Estimates for ideal, clean interfaces

[ML-predicted r2SCAN+rVV10] V (110) on FeB-type HfSi (210) (remark: this method has passed no lab check, and failed one on pairs that react): work of separation = 4.3 J m-2
[ML-predicted r2SCAN+rVV10] Bi₂MoO₆ (110) covered by HfH₂ (101) (remark: this method failed a lab check: work of separation): work of separation = 1.6 J m-2
[ML-predicted r2SCAN+rVV10] Ti (101̄0) covered by Ga (111): work of separation = 3.5 J m-2
[ML-predicted r2SCAN+rVV10] AlP (100) covered by Ni₃Sn₄ (001) (remark: this method failed a lab check: work of separation): work of separation = 1.4 J m-2